Estimated by a model fitted to DFT

| compound | functional | remark | work of separation [J/m²] |
|---|---|---|---|
| V<sub>3</sub>Si (110)/TaAs (101) | surrogate r²SCAN+rVV10 | - | 4.49 |
| Mo<sub>2</sub>N (001)/SiSe<sub>2</sub> (010) | surrogate r²SCAN+rVV10 | this method failed a lab check: work of separation | 1.78 |
| Pd (110)/YCo<sub>5</sub> (10-10) | surrogate r²SCAN+rVV10 | - | 3.98 |
| LaOBr (001)/MgGeAs<sub>2</sub> (001) | surrogate r²SCAN+rVV10 | - | 0.38 |
| PrHg (110)/La<sub>2</sub>BiO<sub>2</sub> (103) | surrogate r²SCAN+rVV10 | - | 1.28 |
| Ta<sub>2</sub>C (01-11)/CdSnAs<sub>2</sub> (110) | surrogate r²SCAN+rVV10 | this method failed a lab check: work of separation | 1.96 |
| Ba (110) in contact with B-ended ScB<sub>2</sub> (0001) | surrogate r²SCAN+rVV10 | this method has passed no lab check, and failed one on pairs that react | 3.11 |
| NdTe (100)/cubic La (100) | surrogate r²SCAN+rVV10 | - | 1.32 |